Predictions of a model fitted to DFT for real and hypothetical materials.

According to ML-r²SCAN, neutral V(C) in tetragonal LaScC2 (lanthanum scandium carbide) (I-4) (C-rich) has a formation energy of 1.05 eV. According to ML-r2SCAN+rVV10, NaF (100) on ZrCoBi (100) (remark: this method failed a lab check) has a work of separation of 0.55 J/m². At the ML-r2SCAN+rVV10 level, amorphous Zn65Mn19Al10In6 oxide (remark: a learned potential made the glass) shows a density of 5.28 g/cm³. At the ML-r2SCAN+rVV10 with HSE06 band edges level, a CuZn (110) coating on Sc2Si2O7 (110) shows an electron barrier of 1.94 eV. At the ML-r²SCAN level, crystalline LaTaC2/HfO2, with 2 O/nm² at the interface (remark: a learned potential made the glass) shows a unrelaxed work of separation of 3.17 J/m². At the ML-r2SCAN with HSE06 band edges level, Na(Ta) in rhombohedral Na2TaNbO6 (sodium tantalum niobium oxide) (R3) (in the growth that favours it most) (remark: further charges may be stable) shows a formation energy with Fermi level in mid gap of 3.38 eV. At the ML model of a dielectric-dependent hybrid with spin–orbit coupling level, a Sr0.5Pb0.5Zr0.5Sn0.5O3/PbSnO3 heterostructure grown on KTaO3(001) (remark: this method failed a lab check) shows a hole barrier from the first layer into the second of 0.16 eV. At the ML-r²SCAN level, rhombohedral Sc3Th4N7 (scandium thorium nitride) (R3) shows a bulk modulus of 180 GPa. According to ML-r²SCAN, the Tl impurity in Ru at T = 750 K has a free energy of segregation to grain boundaries of -0.95 eV. According to ML-HSE06 with spin–orbit coupling, In0.125Al0.875N/Al0.8125Ga0.1875N on Al0.1875Ga0.8125N(0001) (remark: this method failed a lab check) has an electron barrier from the first layer into the second of 0.42 eV. At the ML-r2SCAN+rVV10 with HSE06 band edges level, Pbcn W2C(010) on Fd-3m Ge(111) (remark: this method failed a lab check) shows an electron barrier of 0.63 eV. According to ML-r²SCAN, amorphous 83SiO2–13.6La2O3–3.4TiO2 (mol%) (remark: a learned potential made the glass) has a static dielectric constant of 8.2.